Machine-learning estimates

ZnTiO₃(101̄4) covered by Tl(0001) by ML-r2SCAN+rVV10 with HSE06 band edges => n-type Schottky barrier 0.88 eV
InP/MgS on GaAs(001) by ML-HSE06 with spin–orbit coupling (remark: this method failed a lab check) => VBO (InP − MgS) 2.24 eV
Sr₂LaPO₆ (space group R3̄) by ML-r2SCAN meta-GGA => incompressibility 137 GPa
Zr₂WPd (space group R3m), (0001) surface plane by ML-r2SCAN meta-GGA => γ_surf 1.73 J m-2
cadmium aluminum selenide (space group I4̄) by ML-r2SCAN meta-GGA => optical dielectric constant 5.53
Ba₅Mg₄Ga (space group P4/mmm) by ML-r2SCAN meta-GGA => E_f -0.11 eV per atom
ML SnS contacted by RuO₂(110) by ML-r2SCAN+rVV10 => energy per unit area to separate the interface into unrelaxed slabs 1.90 J m-2
elemental silver, dilute Sr impurity by ML-r2SCAN meta-GGA => ΔH_sol (elemental solute reference) 0.23 eV